Estimated by a model fitted to DFT

ML-predicted r2SCAN+rVV10 run on Pm-3m NbO(100) on Ccce AuSn4(110) finished: work of separation = 2.3 J/m²
ML-predicted r2SCAN+rVV10 run on CoPt(101) deposited on α-W(110) finished: work of separation = 5.1 J/m²
ML-predicted r2SCAN+rVV10 run on Au(100) deposited on Cu2ZnGeS4(110) (remark: this method failed a lab check: work of separation) finished: work of separation = 1 J/m²
ML-predicted r2SCAN+rVV10 run on NiMnSb(100) deposited on GaAs(110) (remark: this method failed a lab check: work of separation) finished: work of separation = 1.8 J/m²
ML-predicted r2SCAN+rVV10 run on P42/mnm RuO2(100) on R-3m Ti8C5(01-12) finished: work of separation = 4.9 J/m²
ML-predicted r2SCAN+rVV10 run on Mg(0001) deposited on CuInS2(101) (remark: this method failed a lab check: work of separation) finished: work of separation = 1.1 J/m²
ML-predicted r2SCAN+rVV10 run on TbMg(100) deposited on Ba3In2O6(001) (remark: this method failed a lab check: work of separation) finished: work of separation = 2.7 J/m²
ML-predicted r2SCAN+rVV10 run on GaSb(110) deposited on Cu2HgSiTe4(110) finished: work of separation = 0.7 J/m²
ML-predicted r2SCAN+rVV10 run on Ag2BaS2(0001) deposited on NiTiO3(0001) finished: work of separation = 1.2 J/m²
ML-predicted r2SCAN+rVV10 run on Ba2HfS4(001) deposited on Bi12SiO20(100) finished: work of separation = 0.7 J/m²
ML-predicted r2SCAN+rVV10 run on Co2Al9(101) deposited on hexagonal GaN(10-10) (remark: this method failed a lab check: work of separation) finished: work of separation = 2.4 J/m²
ML-predicted r2SCAN+rVV10 run on CuZn(110)/scheelite-type PbWO4(101) interface (remark: this method failed a lab check: a work of adhesion's change between two substrates) finished: work of separation = 0.5 J/m²